ML-DFT-r2SCAN predicts that As4 Ga1 Pt3 Sr2 [Fmm2] has an interband ε2 (0.75 eV) of 31.7.

ML-r2SCAN+rVV10 predicts that U₂TiC₆H₃ [P-3c1] has a volume of 9.86 Å³/atom.

ML-r2SCAN+U predicts that Ca2CoHfO6 [P21/c] (at 300 K) has a frequency below which heat is carried (50%) of 70.8 cm-1.

ML-DFT-HSE06 gives the Al_Zn defect in As1 Sb1 Sn1 Zn1 [Cc] (remark: further charges may be stable) a transition level below conduction band (+1/0) of 0.00 eV.